Estimated by a model fitted to DFT

| Crystal | Method | Remark | Interface separation energy [J/m²] |
|---|---|---|---|
| F-43m ZnSe(111)B on Fm-3m Li2Te(111) | surrogate r2SCAN+rVV10 | - | 0.8 |
| titanium diantimonide (101) [I4/mcm] deposited on holmium arsenide (100) [Fm-3m] | surrogate r2SCAN+rVV10 | - | 1 |
| I4/mmm In(001) on Cmcm YGe(111) | surrogate r2SCAN+rVV10 | - | 1.3 |
| silver pertechnetate (001) [I4_1/a] deposited on hafnium oxide (100) [Pca2_1] | surrogate r2SCAN+rVV10 | - | 1.8 |
| LaGa2 (0001) [P6/mmm] deposited on titanium disilicide (010) [Fddd] | surrogate r2SCAN+rVV10 | - | 2.4 |
| platinum digermanide (110) [Pnnm] deposited on neodymium oxybromide (001) [P4/nmm] | surrogate r2SCAN+rVV10 | this method failed a lab check: work of separation | 0.3 |
| Fm-3m HfN(100) on P4/nmm HfSiS(001) | surrogate r2SCAN+rVV10 | - | 1.4 |
| P4/mmm Ba2Nb5O9(001) on P42/nmc ZrO2(001) | surrogate r2SCAN+rVV10 | this method failed a lab check: work of separation | 1.4 |